# Properties predicted by machine learning

[ML-DFT-HSE06] BiO6Ra2Y (No. 225): electronic permittivity = 4.20
[ML-DFT-r2SCAN] amorphous Ge23Ta7Se59Te11 (remark: a learned potential made the glass): static dielectric constant = 10.5
[ML-r2SCAN+rVV10 with HSE06 band edges] AcOCl(001)/Cu2WS4(001) interface: valence offset (film less substrate) = -1.07 eV
[ML-DFT-r2SCAN] TaNbAu4 (Cmmm): plasma frequency = 4.96 eV
[ML-DFT-r2SCAN] P4Re5 (No. 87): plasma frequency = 3.14 eV
[ML-DFT-r2SCAN] CsO3Ta (001) (No. 12): ionization energy = 4.26 eV
[an ML model of the study of a defect (r2SCAN, against HSE06's band edges, with one trapped carrier's self-interaction removed)] InAl3O6 (R-3), interstitial H (remark: further charges may be stable): defect's formation energy in mid-gap, under the growth that favours it = 0.98 eV
[ML-DFT-HSE06] CrCsP2S7 (001) (No. 5), from the bulk band edges: ionization energy = 5.60 eV
[ML-r2SCAN+rVV10] AsGaSi2 (No. 31), temperature: 300 K: isotopically pure lattice thermal conductivity = 53 W/(m K)
[ML-DFT-r2SCAN] AlGeN3Zn (No. 4) (remark: without LO-TO splitting): top optical phonon = 792 cm-1
[ML-r2SCAN with HSE06 band edges] Fe3Si/AlN(0001) interface (remark: this method failed a lab check): electron barrier = 2.45 eV
[ML-DFT-r2SCAN] Al5Bi2Sr (012) (No. 71): adsorption energy of CH3 by r2SCAN = 0.30 eV
[ML-DFT-r2SCAN] Bi2O8Zn3 (No. 12): shear modulus = 40.9 GPa
[ML-r2SCAN+rVV10] Te0.4Ti0.39Nb0.16Bi0.05O2.06 glass (remark: a learned potential made the glass): Young's modulus = 67 GPa
[ML-DFT-r2SCAN] AgLa4Pt3 (No. 63): bulk modulus = 76 GPa
[ML-r2SCAN+rVV10 with HSE06 band edges] AlGaAs2(100) [zincblende (110)]/rhombohedral MoS2(0001) interface: valence offset (film less substrate) = 0.22 eV